Machine-learning estimates, not calculations

## ZrSiO4 in I4_1/amd, pair made of a P substitutional on Si and an interstitial Cu atom
ML-estimated hybrid DFT (HSE06) results
binding energy (positive if they attract) (between neutral defects): 2.15 eV

## zincblende GaSb in F-43m, pair made of a vacancy on the Sb sublattice and an interstitial Cu atom
ML-hybrid DFT (HSE06) results
binding energy (positive if they attract) (v_Sb(-1) + Cu_i(+1) + e⁻ → v_Sb–Cu_i(-1)): 1.14 eV

## cassiterite (SnO2), pair made of a Hf substitutional on Sn and an In substitutional on Sn
ML-predicted hybrid DFT (HSE06) results
binding energy (positive if they attract) (between neutral defects): 0.33 eV

## ordered Hf0.5Zr0.5O2 in Pc, pair made of a Ga substitutional on Hf and a La substitutional on Zr, an ordered alloy
ML-hybrid DFT (HSE06) results
binding energy (positive if they attract) (Ga_Hf(-1) + La_Zr(-1) → Ga_Hf–La_Zr(-2)): 0.15 eV

## CuAu-I ordered In0.5Ga0.5As in P-4m2, pair made of a Sb substitutional on In and an interstitial C atom, an ordered alloy
ML-hybrid DFT (HSE06) results
binding energy (positive if they attract) (Sb_In(+2) + C_i(0) → Sb_In–C_i(+2)): 0.27 eV

## monoclinic HfO2, pair made of a Be substitutional on Hf and a Re substitutional on Hf
ML-estimated hybrid DFT (HSE06) results
binding energy (positive if they attract) (Be_Hf(-2) + Re_Hf(-1) → Be_Hf–Re_Hf(-3)): -0.11 eV

## rutile GeO2, pair made of an Ag substitutional on Ge and an Al substitutional on Ge
ML-hybrid DFT (HSE06) results
binding energy (positive if they attract) (Ag_Ge(0) + Al_Ge(-1) → Ag_Ge–Al_Ge(-1)): 0.33 eV

## InGaZnO4 in P2/m, pair made of a B substitutional on Ga and a Li substitutional on Zn, an ordered alloy
surrogate hybrid DFT (HSE06) results
binding energy (positive if they attract) (B_Ga(+1) + Li_Zn(0) → B_Ga–Li_Zn(+1)): 0.46 eV

## cubic BAs, pair made of an Al substitutional on B and a C substitutional on As
estimated hybrid DFT (HSE06) results
binding energy (positive if they attract) (Al_B(0) + C_As(-1) → Al_B–C_As(-1)): 0.59 eV

## ZB GaAs, pair made of a Sc substitutional on Ga and a Sn substitutional on Ga
surrogate hybrid DFT (HSE06) results
binding energy (positive if they attract) (Fermi level at the valence band's top): 0 eV

## cubic Sc2O3, pair made of a Cd substitutional on Sc and a Zn substitutional on Sc
ML-estimated hybrid DFT (HSE06) results
binding energy (positive if they attract) (Fermi level at the conduction band's bottom): -0.3 eV

## sapphire (Al2O3), pair made of a B substitutional on Al and a Zn substitutional on Al
ML-estimated hybrid DFT (HSE06) results
binding energy (positive if they attract) (Fermi level at the conduction band's bottom): -0.38 eV

## wurtzite ZnO in P63mc, Li on Zn's site next to interstitial C
ML-hybrid DFT (HSE06) results
binding energy (positive if they attract) (Li_Zn(-1) + C_i(+1) → Li_Zn–C_i(0)): 1.22 eV

## wurtzite AlN, pair made of a Mn substitutional on Al and a Nb substitutional on Al
ML-estimated hybrid DFT (HSE06) results
binding energy (positive if they attract) (between neutral defects): 2.55 eV

## monoclinic ZrO2 in P2_1/c, pair made of a Ga substitutional on O and a Nb substitutional on Zr
ML-estimated hybrid DFT (HSE06) results
binding energy (positive if they attract) (Ga_O(+3) + Nb_Zr(+1) → Ga_O–Nb_Zr(+4)): -0.06 eV

## wurtzite GaN, pair made of N on the Ga site and an O substitutional on N
ML-predicted hybrid DFT (HSE06) results
binding energy (positive if they attract) (N_Ga(0) + O_N(+1) → N_Ga–O_N(+1)): 1.2 eV

## Cu2O in Pn-3m, pair made of a W substitutional on Cu and a vacancy on the O sublattice
estimated hybrid DFT (HSE06) results
binding energy (positive if they attract) (Fermi level at the conduction band's bottom): 0.28 eV

## rhombohedral LaAlO3 in R-3c, pair made of a Ga substitutional on La and an interstitial Fe atom
ML-predicted hybrid DFT (HSE06) results
binding energy (positive if they attract) (Ga_La(-1) + Fe_i(0) → Ga_La–Fe_i(-1)): 1.42 eV

## cubic Y2O3 in Ia-3, pair made of a Si substitutional on Y and an interstitial Co atom
ML-predicted hybrid DFT (HSE06) results
binding energy (positive if they attract) (Si_Y(+1) + Co_i(+2) → Si_Y–Co_i(+3)): 0.41 eV

## A-La2O3, pair made of a K substitutional on La and a Mn substitutional on La
ML-predicted hybrid DFT (HSE06) results
binding energy (positive if they attract) (K_La(-2) + Mn_La(-2) → K_La–Mn_La(-4)): -0.21 eV

## bromellite (BeO), pair made of an Ag substitutional on Be and a vacancy on the O sublattice
ML-estimated hybrid DFT (HSE06) results
binding energy (positive if they attract) (between neutral defects): 4.95 eV

## zincblende CdTe in F-43m, pair made of a Ca substitutional on Cd and a Cl substitutional on Te
estimated hybrid DFT (HSE06) results
binding energy (positive if they attract) (Fermi level at mid-gap): 0.36 eV

## β-Ga2O3 in C2/m, Ge on Ga's site next to Se on O's site
ML-estimated hybrid DFT (HSE06) results
binding energy (positive if they attract) (Ge_Ga(+1) + Se_O(+4) → Ge_Ga–Se_O(+5)): -1.54 eV

## diamond cubic Si, pair made of a Zn substitutional and an interstitial Fe atom
surrogate hybrid DFT (HSE06) results
binding energy (positive if they attract) (between neutral defects): 1.72 eV